The ML-estimated thermal conductivity λ of Mg1 Sb2 Zn2 is close to 2.19 W/mK.
The ML-estimated thermal conductivity λ of cesium cadmium antimonide (CsCd4Sb3) is close to 0.411 W/mK.
The ML-estimated compression modulus of BaMn6Sn2As6 is close to 55 GPa.
The ML-estimated highest phonon frequency of cesium platinum telluride (Cs2PtTe2) is close to 183 cm^-1.
The ML-estimated enthalpy of formation ΔH_f of Co2NiI2Cl4 is close to -0.90 eV/atom.
The ML-estimated band gap of Ir2Se3 is close to 1.2 eV.
The ML-estimated band gap of Gd1 Li5 Mo4 S16 is close to 1.5 eV.
The ML-estimated highest phonon frequency of O9 Rb1 Si3 Ta1 is close to 1170 cm^-1.
The ML-estimated electrical resistivity of Cr2 N1 O1 is close to 24.1 μΩ·cm.
The ML-estimated enthalpy of formation ΔH_f of cubic scandium iron manganese oxide (Sc0.03Fe2.367Mn0.588O4) (Fd-3m, no. 227) is close to -1.81 eV/atom.
The ML-estimated average volume per atom of thulium strontium oxide (Tm2Sr2O5) is close to 15.6 Å³.
The ML-estimated band gap of EuGaN2 is close to 1.9 eV.
The ML-estimated direct bandgap of C2/c MgP2 is close to 2.63 electronvolts.
The ML-estimated dielectric constant of Er1 Ge1 O6 Ta1 is close to 23.5.
The ML-estimated compression modulus of Br2 Co1 O6 is close to 25.9 GPa.
The ML-estimated compression modulus of Sb2O2Se is close to 16.9 GPa.